Estimates from a network trained on simulations for possibly hypothetical materials (not calculations)

At the ML-r²SCAN+rVV10 level, C2/m gallium oxide (100)/Cmc21 Ca3Ti2O7(100) (remark: this method failed a lab check) shows a work of separation per unit area of 1.5 J/m^2.

At the ML-r²SCAN+rVV10 level, Pnma neodymium scandate (100)/R-3m RbSmSe2(10-14) (remark: this method failed a lab check) shows a work of separation per unit area of 0.8 J/m^2.